Estimates for ideal, clean interfaces

{"compound": "monoclinic Co2Al9 (001) on a cubic PdAs2 (100) substrate", "method": "ML-r2SCAN+rVV10", "interfacial work of separation [J m⁻²]": 2.4}
{"compound": "cubic Pt (100) on a rhombohedral LaCuO3 (01-12) substrate", "method": "ML-r2SCAN+rVV10", "interfacial work of separation [J m⁻²]": 3.1}
{"compound": "orthorhombic PtSi (011) on an orthorhombic CaH2 (001) substrate", "method": "ML-r2SCAN+rVV10", "remark": "this method failed a lab check: work of separation", "interfacial work of separation [J m⁻²]": 1.7}
{"compound": "cubic VRh3 (110) on a tetragonal Sr2ZnN2 (001) substrate", "method": "ML-r2SCAN+rVV10", "remark": "this method failed a lab check: work of separation", "interfacial work of separation [J m⁻²]": 2.6}